Sc7Ga(AsO4)8 (P-4m2) | ML-r2SCAN meta-GGA | shear modulus of elasticity: 77 GPa